Every entry in this file is a machine-learned estimate of what the listed functional would return, not a calculated or measured result. Some random noise has been added.

Q: What is the ML-predicted HSE06 complex binding energy (sum of the two neutral formation energies minus that of the neutral pair) for the 1NN complex of an extra O atom between lattice sites with the O interstitial in SiGe? A: about 0.9 eV.
Turning to Pd(111) on IrO2(110) (rutile structure) with N at a coverage of 1/4 ML trapped beneath the film (remark: not checked against measurements), the ML-predicted r2SCAN relaxed interfacial work of separation amounts to 1.4 J/m2.
Result for Mn at an interstitial site added to the dopant-decorated vacancy S4V in germanium, ML-predicted HSE06 level, neutral-interstitial binding energy: 1.8 eV.
ML-predicted HSE06 predicts the association energy (energy released on pairing, with all species neutral) for one Hf atom in place of a host Sc atom next to the C-on-O substitution in bixbyite Sc2O3 to be about 3.3 eV.
The pair binding energy (energy of the isolated neutral defects minus that of the neutral pair) for a single S atom replacing Se in the first coordination shell of one Zr atom in an interstitial position in zinc-blende ZnSe, according to ML-predicted HSE06, is 0.48 eV.
The ML-predicted HSE06 value of the defect-defect binding energy for a single As atom replacing Ga and a single Co interstitial side by side in zinc-blende GaP (remark: all defects neutral) is about 1.2 eV.
If you need the interfacial segregation energy (energy at the preferred interface site, taking the semiconductor interior as zero) for an interstitial Ru atom at the boundary between SiGe(001) and a film of NiSi (MnP type) (remark: an idealized interface), ML-predicted r2SCAN gives -2.4 eV.
With the ML-predicted HSE06 functional, the association energy (energy released on pairing, with all species neutral) for a pair of adjacent defects in Ge comprising one Zr atom in place of a host Ge atom and substitutional Au works out to 1.3 eV.
Density functional theory with ML-predicted HSE06 puts the neutral-pair binding energy for an interstitial Na atom paired with one Ti atom in place of a host Si atom at nearest-neighbour distance in Si2N2O at 1.39 eV.
If ML-predicted r2SCAN+rVV10 is used for ZrO2-ended BaZrO3(001) (cubic perovskite structure) covered first with 7.1e14 Cl atoms per square centimetre and then with Ta(110) (remark: this method failed a lab check: a work of adhesion's change between two substrates), the resulting work of separation (relaxed separated slabs minus the joined interface, per unit area, with the impurity on its preferred side) is about 0.5 J/m².
